# Predictions of a model fitted to DFT

According to ML-r2SCAN, Zn2PdPtAu2 intermetallic (P21/m) has an elastic constant (C12) of 136 GPa.

At the ML-r2SCAN level, TiNiIrGa intermetallic (I-4m2) shows an elastic constant (C12) of 197 GPa.

At the ML-r2SCAN level, the zirconium vanadium telluride ZrV3Te (Pnma) shows an elastic constant (C12) of 84 GPa.

According to ML-r2SCAN, Sc3Ge4Al7 (C2/m) has an elastic constant (C12) of 63 GPa.